# Output of a DFT surrogate for real and hypothetical materials (not first-principles results)

ML-r2SCAN predicts that VOs2Au (space group P4/mmm, No. 123) has an elastic constant (C44) of 179.1 GPa.

ML-r2SCAN gives Fr2K2Nd2Fe17N11 (space group R3m, No. 160) an elastic constant (C44) of 23.2 GPa.